According to ML-r²SCAN+rVV10 shifted to the HSE06 gap, potassium calcium bromide (K₄CaBr₆) (space group Cm, No. 8) has a refractive index along the c axis at 589 nm of 1.68.